Q: What does ML-r2SCAN meta-GGA give for Pt2IrCu2 in Immm?
A: The second-order elastic constant C66 is 116.3 GPa.

Task: estimate the ML-r2SCAN meta-GGA result for cubic La3Y3Ge8Pd16Au2 in No. 224.
Answer: optical reflectivity R at 633 nm 51.1 %